Surrogate-model predictions.

* Ti3Zr3PdSb2 (P-62m): ML-r2SCAN free-carrier plasma frequency 2.36 eV
* SrCuZnGa (R3m): ML-r2SCAN free-carrier plasma frequency 5.25 eV